Estimated by a model fitted to DFT

ferroelectric orthorhombic HfO2, Li-La pair (Li(Hf)–La(Hf)) | ML-estimated DFT-HSE06 (remark: shallow levels aren't counted) | (-/2-) charge transition level above the VBM: 1.46 eV
alpha-Al2O3, Hf-B pair (Hf(Al)–B(Al)) | surrogate DFT-HSE06 | E_bind (neutral pair from neutral constituents, energy cost of separating the pair): 0.9 eV